Formula  Symmetry  Case  Method  Remark  Transition level above valence band (+1/0) [eV]
Sr2AlSbO6  I4/m  Se on Sb's site  ML-HSE06  further charges may be stable  2.68
MoO3  P3  interstitial Mo  ML-r²SCAN with HSE06 band edges  further charges may be stable  3.21
orthorhombic SrSc₂O₄  #62  S replacing O (SO)  ML-r²SCAN with HSE06 band edges  further charges may be stable  0.93
Rb2MgFeH6  P-3m1  Rb vacancy  ML-DD-RSH-CAM  further charges may be stable  1.44
Cd4Te3S  Pmm2  Ru on Cd's site  ML-r²SCAN+rVV10 with HSE06 band edges  further charges may be stable  0.43
cubic Cs₂NaScF₆  #225  O replacing F (OF)  ML-HSE06  further charges may be stable  1.83
monoclinic Cu₂In₂Te₃S  #5  W replacing Cu (WCu)  ML-r²SCAN+rVV10 with HSE06 band edges  further charges may be stable  0.73
rhombohedral BAl₃O₆  #148  O vacancy (VO)  ML-HSE06  further charges may be stable  4.31
orthorhombic PtGeSe  #29  Cl replacing Se (ClSe)  ML-r²SCAN with HSE06 band edges  further charges may be stable  0.81
trigonal HfSe₂  #164  Ni replacing Hf (NiHf)  ML-HSE06  further charges may be stable  0.01
PtSi3P2  P1  Se on P's site  ML-r²SCAN with HSE06 band edges  further charges may be stable  0.97
orthorhombic Cu₂HgGeS₄  #31  Sb replacing Ge (SbGe)  ML-HSE06  further charges may be stable  0.93